Machine-learning estimates, not calculations

P6/mmm BaAg5(11-21)/4H SiC(11-20); ML-estimated r2SCAN+rVV10 (remark: this method failed a lab check: work of separation); work of separation: 1.81 J/m²
P4/mbm Ta3B2(111)/P-3m1 HfTe2(0001); ML-estimated r2SCAN+rVV10; work of separation: 1.32 J/m²
I4/mmm Mn2Au(001)/P63/mmc Nb2AlC(10-10); ML-estimated r2SCAN+rVV10; work of separation: 2.79 J/m²
Pnnm CuSe2(010)/Pbcn V2C(010); ML-estimated r2SCAN+rVV10; work of separation: 2.88 J/m²